PbAg₂ZrS₄ (lead silver zirconium sulfide) [No. 23] by ML-DFT (r2SCAN) => high-frequency dielectric constant 8.7
LaFeWO6 [Pna21], (310) surface by an ML model of the study of adsorption in HSE06+D4 (starting from r²SCAN's structures) => HSE06-D4 adsorption energy of H₂O -1.09 eV
Fm-3m PbF2(110) on R-3m KYS2(10-14) by ML-r²SCAN+rVV10 (remark: this method failed a lab check) => ideal work of separation 0.85 J/m2
MgHfWO6 [R3], O migration by the interstitial mechanism, path: the easiest by ML-HSE06 on a learned potential's paths => barrier height for migration 1.11 eV